{"formula": "Rh(111)/ML PtSe₂", "xc": "ML-r2SCAN+rVV10", "unrelaxed work of separation [J/m²]": 1.8}
{"formula": "Tl(10-10)/ML WSSe (S side down)", "xc": "ML-r2SCAN+rVV10", "unrelaxed work of separation [J/m²]": 0.4}
{"formula": "monolayer GeS on RuO2(110)", "xc": "ML-r2SCAN+rVV10", "unrelaxed work of separation [J/m²]": 2.1}
{"formula": "Rh(111)/ML HfS₂", "xc": "ML-r2SCAN+rVV10", "unrelaxed work of separation [J/m²]": 1.6}
{"formula": "monolayer antimonene on Fe(100)", "xc": "ML-r2SCAN+rVV10", "unrelaxed work of separation [J/m²]": 2.7}
{"formula": "monolayer GeS on WSi2(110)", "xc": "ML-r2SCAN+rVV10", "unrelaxed work of separation [J/m²]": 1.6}
{"formula": "Ti₃C₂Cl₂/ML ZrNCl", "xc": "ML-r2SCAN+rVV10", "unrelaxed work of separation [J/m²]": 0.2}
{"formula": "monolayer HfS2 on Nb(110)", "xc": "ML-r2SCAN+rVV10", "unrelaxed work of separation [J/m²]": 2.5}
{"formula": "monolayer HfS2 on Td-WTe2", "xc": "ML-r2SCAN+rVV10", "unrelaxed work of separation [J/m²]": 0.3}
{"formula": "monolayer HfSe2 on Pd(111)", "xc": "ML-r2SCAN+rVV10", "unrelaxed work of separation [J/m²]": 1.2}
{"formula": "monolayer HfSe2 on WSi2(110)", "xc": "ML-r2SCAN+rVV10", "unrelaxed work of separation [J/m²]": 0.8}
{"formula": "Ir(110)/ML Bi₂Se₃", "xc": "ML-r2SCAN+rVV10", "unrelaxed work of separation [J/m²]": 3.4}
{"formula": "Cu(111)/ML WSSe (S side down)", "xc": "ML-r2SCAN+rVV10", "unrelaxed work of separation [J/m²]": 0.8}
{"formula": "Pd(111)/ML h-BN", "xc": "ML-r2SCAN+rVV10", "unrelaxed work of separation [J/m²]": 0.5}
{"formula": "Ta(100)/ML MoS₂", "xc": "ML-r2SCAN+rVV10", "unrelaxed work of separation [J/m²]": 3.3}
{"formula": "monolayer PtSe2 on VSe2", "xc": "ML-r2SCAN+rVV10", "unrelaxed work of separation [J/m²]": 0.3}
{"formula": "monolayer ZrNCl on Ag(111)", "xc": "ML-r2SCAN+rVV10", "unrelaxed work of separation [J/m²]": 0.4}
{"formula": "W(111)/ML MoS₂", "xc": "ML-r2SCAN+rVV10", "unrelaxed work of separation [J/m²]": 2.2}
{"formula": "monolayer HfS2 on Zn(0001)", "xc": "ML-r2SCAN+rVV10", "unrelaxed work of separation [J/m²]": 0.5}
{"formula": "Al(111)/ML MoTe₂", "xc": "ML-r2SCAN+rVV10", "unrelaxed work of separation [J/m²]": 0.4}
{"formula": "Ti(10-10)/ML Bi₂Te₃", "xc": "ML-r2SCAN+rVV10", "unrelaxed work of separation [J/m²]": 4.4}
{"formula": "Ir(100)/ML ZrSe₂", "xc": "ML-r2SCAN+rVV10", "unrelaxed work of separation [J/m²]": 1.8}
{"formula": "NbC(100)/ML GeS", "xc": "ML-r2SCAN+rVV10", "unrelaxed work of separation [J/m²]": 0.8}
{"formula": "NbSe₂/ML HfSe₂", "xc": "ML-r2SCAN+rVV10", "unrelaxed work of separation [J/m²]": 0.3}
{"formula": "Sb(01-12)/ML SnSe₂", "xc": "ML-r2SCAN+rVV10", "unrelaxed work of separation [J/m²]": 0.4}
{"formula": "Sb(01-12)/ML PtSe₂", "xc": "ML-r2SCAN+rVV10", "unrelaxed work of separation [J/m²]": 0.4}
{"formula": "Ti₃C₂Cl₂/ML HfS₂", "xc": "ML-r2SCAN+rVV10", "unrelaxed work of separation [J/m²]": 0.2}
{"formula": "PdTe₂/ML WSSe (S side down)", "xc": "ML-r2SCAN+rVV10", "unrelaxed work of separation [J/m²]": 0.3}
{"formula": "Cd(10-10)/ML BiOCl", "xc": "ML-r2SCAN+rVV10", "unrelaxed work of separation [J/m²]": 0.3}
{"formula": "Cr(110)/ML Bi₂Se₃", "xc": "ML-r2SCAN+rVV10", "unrelaxed work of separation [J/m²]": 5.0}
{"formula": "monolayer GaS on ZrSiTe", "xc": "ML-r2SCAN+rVV10", "unrelaxed work of separation [J/m²]": 0.2}
{"formula": "monolayer WSSe (S side down) on NiSi2(110)", "xc": "ML-r2SCAN+rVV10", "unrelaxed work of separation [J/m²]": 0.4}